Surrogate-model predictions

Compound  Theory  Remark  Result
interface between magnesium (0001) and Zr-terminated zirconium tin carbide (0001)  ML-predicted r²SCAN+rVV10  this method has passed no lab check, and failed one on pairs that react  work of separation (WoS) 2.4 J/m2
B2 TiRe (110)/α-SrTa2O6 (001) junction  ML-predicted r²SCAN+rVV10  this method failed a lab check: work of separation  work of interfacial separation 2.1 J/m2
rhombohedral molybdenum diboride (10-11)/CrB-type tantalum monoboride (010) junction  ML-predicted r²SCAN+rVV10  -  work of interfacial separation 5.2 J/m2
tetragonal Nb3B2 (100)/cubic SrMg (111) junction  ML-predicted r²SCAN+rVV10  -  work of interfacial separation 2.5 J/m2